Estimated by a model fitted to DFT

| Compound | Functional | Remark | Work per unit area to separate the interface into two free surfaces [J m-2] |
|---|---|---|---|
| PdGe(111) [Pnma] covered by CrSb(10-10) [P6_3/mmc] | ML-r2SCAN+rVV10 | - | 1.46 |
| Pt3Si(11-1) [C2/m] covered by VB(010) [Cmcm] | ML-r2SCAN+rVV10 | - | 4.45 |
| BaSnF6(11-20) [R-3] covered by Ir4Si5(100) [P2_1/m] | ML-r2SCAN+rVV10 | this method failed a lab check: work of separation | 0.45 |
| Ir2Si(001) [Pnma] covered by Nb6C5(110) [C2/m] | ML-r2SCAN+rVV10 | - | 4.21 |